ML-r²SCAN+rVV10 with HSE06 band edges predicts that the cubic CoAl(110)/tetragonal Ba₄As₂O(101) interface (remark: this method failed a lab check) has a Φ_Bn of 0.4 eV.